# Output of a DFT surrogate for possibly hypothetical materials

amorphous Ga33Te49S18 by ML-r2SCAN+rVV10 (remark: a learned potential made the glass) => density 4.9 g cm⁻³